Output of a DFT surrogate for possibly hypothetical materials (not calculations)

## La2SeO4 (Cmce)
ML-hybrid DFT (HSE06) results
high-frequency dielectric constant: 4.33

## barium strontium cerium oxide (BaSr3Ce4O12) (P-6m2)
ML-hybrid DFT (HSE06) results
high-frequency dielectric constant: 4.16